# Values estimated by a neural network for possibly hypothetical materials

Q: What does ML-r2SCAN+rVV10 give for melt-quenched amorphous Ge–Sb–Te–S (4 at.% Ge, 56 at.% Sb, 29 at.% Te and 11 at.% S) (remark: a learned potential made the glass)?
A: The Young's modulus E is 25.0 GPa.

Task: estimate the ML-r2SCAN+rVV10 result for melt-quenched amorphous silicon aluminum tantalum oxide (Al/(Si+Al+Ta) = 0.12, Ta/(Si+Al+Ta) = 0.04) (remark: a learned potential made the glass).
Answer: density ρ 2.45 g cm⁻³

Task: estimate the ML-DFT-HSE06 result for Rb6Te2WO12 (P21).
Answer: predicted band-gap energy 4.08 eV

Q: What does ML-r2SCAN+D3 give for melt-quenched amorphous Sb–Te–Se (38 at.% Sb, 55 at.% Te and 7 at.% Se) (remark: a learned potential made the glass)?
A: The formation energy per atom (ΔEf) is -0.02 eV/atom.

Task: estimate the ML-GW (G₀W₀@r2SCAN) result for InPO4 (Pmc21).
Answer: predicted band-gap energy 5.85 eV

Q: What does ML-r2SCAN+rVV10 give for amorphous Ga76Ge20Sr4 oxide (remark: a learned potential made the glass)?
A: The density ρ is 5.00 g cm⁻³.

Task: estimate the ML-r2SCAN+rVV10 with HSE06 band edges result for monolayer WSi2N4 contacted by Hf(0001) (remark: this method failed a lab check).
Answer: Schottky barrier Φn 0.80 eV

Q: What does ML-r2SCAN on a learned potential's paths give for V_Ge migration in SrGeSe2 (P21/c) (ion charge: 1, path: the easiest)?
A: The migration energy barrier is 1.00 eV.

Q: What does ML-r2SCAN+rVV10 give for NaCl-type LiI(100) grown on monoclinic TaON(100) (remark: this method failed a lab check)?
A: The work of separation is 0.70 J/m^2.

Task: estimate the ML-r2SCAN+rVV10 result for melt-quenched amorphous germanium zinc silicon oxide (Zn/(Ge+Zn+Si) = 0.37, Si/(Ge+Zn+Si) = 0.24) (remark: a learned potential made the glass).
Answer: density ρ 4.06 g cm⁻³

Task: estimate the ML-DFT-r2SCAN result for the (001) surface plane of Sc6WO12 (P21).
Answer: valence band maximum below the vacuum level 6.62 eV

Q: What does ML-r2SCAN+rVV10 with HSE06 band edges give for the triclinic Ca2V2O7(001)/orthorhombic RuGa2(010) heterojunction?
A: The barrier height for holes going from Ca2V2O7 to RuGa2 is -4.08 eV.